# Learned estimates of DFT results for real and hypothetical materials

Calculations on a β-Al1.25In0.25Ga0.5O3/β-Al0.5In0.25Ga1.25O3 heterostructure, strained to β-Al1.25In0.5Ga0.25O3 (010) with an ML model of a dielectric-dependent hybrid + spin-orbit coupling (remark: this method failed a lab check) yield an electron barrier from the first layer into the second of -0.50 eV.